C13H7Cl3O2 (P-1)
functional: ML-r2SCAN+rVV10 shifted to the HSE06 gap
refractive index at 589 nm: 1.9

KNb3O6(SeO3)2 (Pbcm)
functional: ML-PBEsol+U
strongest infrared line: 543 cm-1

AgInSeO4 (I-4)
functional: ML-r2SCAN shifted to the HSE06 gap
efficiency of an ideal solar cell 0.5 μm thick by direct absorption: 0 %

SrSnS2O8 (P-3)
functional: ML-r2SCAN
estimated gap slope with log volume: -0.2 eV

Sn6Ta6S7O14 (Pccn), temp. 300 K
functional: ML-r2SCAN
median free path (heat carriers): 43 nm

Fe (110) on a BN (0001) (layered boron nitride type) substrate
functional: ML-r2SCAN+rVV10
remark: this method failed a lab check
work of adhesion (at most twice the metal's surface energy): 0.6 J/m²

InPt2Ba (R-3m)
functional: ML-r2SCAN
states at Fermi level with spin-orbit coupling: 0.43 per eV per atom

RuMnO4 (Cmmm)
functional: ML-r2SCAN
Young's modulus: 271 GPa